Estimates, from a fitted model

Columns: ML-estimated band gap [eV]; ML-estimated Debye temperature θ_D [kelvins]; ML-estimated volume per atom [Å³]
Ba₂SmAg₅S₆ is 1.91 217 23
Sr0.2Pb0.8Se is 0.69 181 29
Sr₈Al₂IrO₁₄ is 1.20 413 14.0
Ba0.77Ca0.23ZrO3 is 4.93 531 14.4
monoclinic Ag₂SiS₃ (Cc) is 2.70 219 21
AuSeCl₀.₉Br₀.₁O₃ is 2.51 164 17.9
Cd₂InAgSe₄ is 1.14 176 28
SiO₁.₉Se₀.₁ is 6.73 519 14.3
B₀.₉₅O₀.₀₅ is 1.88 1297 7.4
GaErNiS4 is 1.39 284 19.9
Ga₀.₉₅₈In₀.₀₃₃₅K₀.₀₀₅₉Se₁.₀₀₂₆ is 2.06 210 25
Ba₀.₆Sr₀.₄Si₂ is 1.21 330 25
Rb₂Hg₃Sn₁.₇₅Pb₀.₂₅S₈ is 2.38 155 28
Eu₄Ta₃Ag₃Te₆O₂₇ is 2.80 308 14.4
LiPrSe₂O₈ is 4.74 362 13.2
PrAs3Se3S3 is 1.38 214 24